AuGa/a-ZrO2, with 4.5 interfacial O atoms per nm²; ML-r²SCAN (remark: a learned potential made the glass); unrelaxed work of separation 3.05 J m⁻²
PdTi/a-HfO2; ML-r²SCAN (remark: a learned potential made the glass); unrelaxed work of separation 3.07 J m⁻²
W3Ta/a-SiO2; ML-r²SCAN (remark: a learned potential made the glass); unrelaxed work of separation 2.15 J m⁻²
Zr3Cr/a-Al2O3; ML-r²SCAN (remark: a learned potential made the glass); unrelaxed work of separation 3.62 J m⁻²
largely disordered LaCo/a-HfO2, with 2 interfacial O atoms per nm²; ML-r²SCAN (remark: a learned potential made the glass); unrelaxed work of separation 3.40 J m⁻²
largely disordered Ni3Hf/a-HfSiO4, with 7 interfacial O atoms per nm²; ML-r²SCAN (remark: a learned potential made the glass); unrelaxed work of separation 2.41 J m⁻²
Ba3Rh/a-SiO2; ML-r²SCAN (remark: a learned potential made the glass); unrelaxed work of separation 2.38 J m⁻²
crystalline TiW on amorphous ZrO2; ML-r²SCAN (remark: a learned potential made the glass); unrelaxed work of separation 4.10 J m⁻²